## Ba2GeTe4 [P2_1/m, monoclinic], at 300 K
ML-r²SCAN+rVV10 results
lattice thermal conductivity along the c axis: 0.52 W m⁻¹ K⁻¹

## GaSrSiH [P3m1, trigonal], at 300 K
ML-DFT-r2SCAN results
lattice thermal conductivity along the c axis: 7.2 W m⁻¹ K⁻¹

## CaSr3N2I2 [Cm, monoclinic], at 300 K
ML-DFT-r2SCAN results
lattice thermal conductivity along the c axis: 1.68 W m⁻¹ K⁻¹

## K2Si2S5 [Cmcm], at 300 K
ML-DFT-r2SCAN results
lattice thermal conductivity along the c axis: 0.51 W m⁻¹ K⁻¹

## Cs2UF6 [P-3m1], at 300 K
ML-r²SCAN+U results
lattice thermal conductivity along the c axis: 0.71 W m⁻¹ K⁻¹

## HgMgSeS [P3m1, trigonal], at 300 K
ML-DFT-r2SCAN results
lattice thermal conductivity along the c axis: 1.21 W m⁻¹ K⁻¹

## Hf2Zn6SeSO8 [Cmm2], at 300 K
ML-DFT-r2SCAN results
lattice thermal conductivity along the c axis: 5.9 W m⁻¹ K⁻¹

## Ga4TeSe4S [P1, triclinic], at 300 K
ML-r²SCAN+rVV10 results
lattice thermal conductivity along the c axis: 5.0 W m⁻¹ K⁻¹